Q: What does ML-r2SCAN+rVV10 with HSE06 band edges give for Im-3m Nb(100) on F-43m ZnS(100), fit 2 (remark: this method failed a lab check)?
A: The n-type SBH is 1.51 eV.

Task: estimate the ML-r2SCAN+rVV10 with HSE06 band edges result for P63/mmc NbSe2(0001) on F-43m AlSb(111)A, fit 2 (remark: this method failed a lab check).
Answer: n-type SBH 1.00 eV

Q: What does ML-r2SCAN+rVV10 with HSE06 band edges give for ZrSiS(001) (P4/nmm) deposited on TlInSe2(110) (I4/mcm) (remark: this method failed a lab check)?
A: The n-type SBH is 0.92 eV.

Task: estimate the ML-r2SCAN+rVV10 with HSE06 band edges result for TiW(111) (Fd-3m) [bcc (111)] deposited on InF3(11-20) (R-3c), coincidence cell 3 (remark: this method failed a lab check).
Answer: n-type SBH 0.20 eV

Task: estimate the ML-r2SCAN+rVV10 with HSE06 band edges result for ScAs(100) (Fm-3m) deposited on MgI2(0001) (P-3m1) (remark: this method failed a lab check).
Answer: n-type SBH 1.47 eV

Task: estimate the ML-r2SCAN+rVV10 with HSE06 band edges result for Mo3Si(100) (Pm-3n) deposited on Cu3NbS4(100) (P-43m) (remark: this method failed a lab check).
Answer: n-type SBH 0.95 eV

Q: What does ML-r2SCAN+rVV10 with HSE06 band edges give for Sn(100) (I41/amd) deposited on B4C(010) (Cm) (remark: this method failed a lab check)?
A: The n-type SBH is 2.08 eV.

Q: What does ML-r2SCAN+rVV10 with HSE06 band edges give for ScSb(100) (Fm-3m) deposited on 4H SiC(11-20) (remark: this method failed a lab check)?
A: The n-type SBH is 1.55 eV.

Q: What does ML-r2SCAN+rVV10 with HSE06 band edges give for Nb4O5(100) (P42/nmc) deposited on Ag2ZnSnS4(103) (I-42m) (remark: this method failed a lab check)?
A: The n-type SBH is 0.34 eV.

Task: estimate the ML-r2SCAN+rVV10 with HSE06 band edges result for Pm-3m Ti3AlN(110) on P63/mmc YCuO2(11-20) (remark: this method failed a lab check).
Answer: n-type SBH 1.36 eV

Q: What does ML-r2SCAN+rVV10 with HSE06 band edges give for C2/m TaSb2(001) on Fm-3m Li2Se(111), fit 2 (remark: this method failed a lab check)?
A: The n-type SBH is 1.21 eV.

Q: What does ML-r2SCAN+rVV10 with HSE06 band edges give for Sc2C(0001) (P-3m1) deposited on Ag3AsS3(11-20) (R3c) (remark: this method failed a lab check)?
A: The n-type SBH is 0.90 eV.

Task: estimate the ML-r2SCAN+rVV10 with HSE06 band edges result for Hf3AlN(021) (Cmcm) deposited on Cs2ZrCl6(111) (Fm-3m) (remark: this method failed a lab check).
Answer: n-type SBH 0.39 eV

Task: estimate the ML-r2SCAN+rVV10 with HSE06 band edges result for Au(111) (Fm-3m) deposited on PbSe(100) (Fm-3m) (remark: this method failed a lab check).
Answer: n-type SBH -0.01 eV

Q: What does ML-r2SCAN+rVV10 with HSE06 band edges give for Ti(0001) (P63/mmc) deposited on TlInTe2(100) (I4/mcm) (remark: this method failed a lab check)?
A: The n-type SBH is 0.10 eV.

Task: estimate the ML-r2SCAN+rVV10 with HSE06 band edges result for Pm-3m RuAl(100) on Immm RbO(011) (remark: this method failed a lab check).
Answer: n-type SBH 2.47 eV

Task: estimate the ML-r2SCAN+rVV10 with HSE06 band edges result for P21/m MoTe2(001) on I-42d ZnSnAs2(110) (remark: this method failed a lab check).
Answer: n-type SBH 0.32 eV

Task: estimate the ML-r2SCAN+rVV10 with HSE06 band edges result for CoSn(0001) (P6/mmm) deposited on La2O3(0001) (P-3m1) (remark: this method failed a lab check).
Answer: n-type SBH 2.12 eV

Q: What does ML-r2SCAN+rVV10 with HSE06 band edges give for Ni(111) (Fm-3m) deposited on SrCaGe(100) (Pnma) (remark: this method failed a lab check)?
A: The n-type SBH is 0.44 eV.

Task: estimate the ML-r2SCAN+rVV10 with HSE06 band edges result for MgB2(0001) (P6/mmm) deposited on Sc2O2S(0001) (P63/mmc) (remark: this method failed a lab check).
Answer: n-type SBH 0.82 eV

Q: What does ML-r2SCAN+rVV10 with HSE06 band edges give for Pnma Cr3C2(001) on Amm2 BaTiO3(010) (remark: this method failed a lab check)?
A: The n-type SBH is 0.15 eV.

Q: What does ML-r2SCAN+rVV10 with HSE06 band edges give for Pt3Si(110) (C2/m) deposited on AlN(10-10) (P63mc) (remark: this method failed a lab check)?
A: The n-type SBH is 3.28 eV.

Task: estimate the ML-r2SCAN+rVV10 with HSE06 band edges result for Ag(111) (Fm-3m) deposited on Lu2WO6(001) (P2/c) (remark: this method failed a lab check).
Answer: n-type SBH 0.94 eV

Task: estimate the ML-r2SCAN+rVV10 with HSE06 band edges result for R-3m MoB2(10-14) on Fm-3m HfO2(110) (remark: this method failed a lab check).
Answer: n-type SBH 1.73 eV

Q: What does ML-r2SCAN+rVV10 with HSE06 band edges give for Cu(110) (Fm-3m) deposited on BaBiO3(010) (C2/m) (remark: this method failed a lab check)?
A: The n-type SBH is -0.10 eV.

Task: estimate the ML-r2SCAN+rVV10 with HSE06 band edges result for P6/mmm TiB2(0001) on Fm-3m SrF2(110) (remark: this method failed a lab check).
Answer: n-type SBH 2.08 eV

Q: What does ML-r2SCAN+rVV10 with HSE06 band edges give for Co(111) (Fm-3m) deposited on V2O5(001) (P21/m) (remark: this method failed a lab check)?
A: The n-type SBH is 0.32 eV.

Task: estimate the ML-r2SCAN+rVV10 with HSE06 band edges result for Ag(111) (Fm-3m) deposited on SrTa4O11(11-20) (P6322) (remark: this method failed a lab check).
Answer: n-type SBH 1.53 eV

Q: What does ML-r2SCAN+rVV10 with HSE06 band edges give for HfN(100) (Fm-3m) deposited on GeO2(101) (P41212) (remark: this method failed a lab check)?
A: The n-type SBH is 0.68 eV.

Task: estimate the ML-r2SCAN+rVV10 with HSE06 band edges result for P-6m2 ZrTe(10-10) on P-43m Cu3TaSe4(110) (remark: this method failed a lab check).
Answer: n-type SBH 1.69 eV

Task: estimate the ML-r2SCAN+rVV10 with HSE06 band edges result for Ti(10-11) (P63/mmc) deposited on MoSe2(0001) (P63/mmc) (remark: this method failed a lab check).
Answer: n-type SBH 0.66 eV

Task: estimate the ML-r2SCAN+rVV10 with HSE06 band edges result for Fm-3m Au(111) on P63/mmc SrCuAs(10-10) (remark: this method failed a lab check).
Answer: n-type SBH 0.75 eV